# Output of a DFT surrogate for possibly hypothetical materials (not first-principles results)

[ML-DFT (r2SCAN)] SrF₂(102) surface in Pnma, no. 62: E_vac − E_VBM = 7.92 eV
[ML-DFT (r2SCAN)] Cu₃HfO₅ in C2/m, no. 12: B0 = 134 GPa